Estimates, from a fitted model

# ML-estimated Debye temperature [kelvin]; ML-estimated bulk modulus B [GPa]; ML-estimated total thermal conductivity [W/mK]; ML-estimated highest zone-centre phonon frequency [cm⁻¹]
CeNb6Sn6: 330 120 3.0 279
DySn2.1Sb0.9 (space group Pm-3m): 190 60 17 147
PtZn3: 270 129 58 210
Bi0.43Pb1.57Pd: 160 73 17 147
MgPd0.9Ni0.1Sb: 280 91 49 244
Ta0.4Os0.6: 330 318 18 226
Gd2Ag2Pb: 190 65 14 155
PbTi1.8Nb0.2O10P2: 470 86 1.9 1202
Mg1.78Cu1.22Ti2O8 (space group P2_1/c): 590 150 3.5 771
Nb0.98Mo0.02: 270 174 43 218
Sr8Mn9P6Pd6O14: 300 93 2.3 549
Nb0.03Ti0.97Se2: 230 38.0 3.7 305
Lu2Co11Al4Ir: 370 162 13 362
Ce0.0769Fe0.3955Ni0.0122Ga0.5154: 350 118 6.8 312
CoGa5VNiMnCu: 350 133 15 287
YC: 460 113 16 757
MgSe1.8S0.2: 300 58 2.1 342
NiO2: 470 75 61 653
Cd3Cu6Ga: 270 105 67 239
CPd2Cu: 270 167 22 681
InCo2Te2: 200 44.8 3.9 265
SbRu2S6C6Cl7: 170 11.2 1.6 1292
LaCuSn2: 250 72 19 186
BaNi5: 320 107 26 276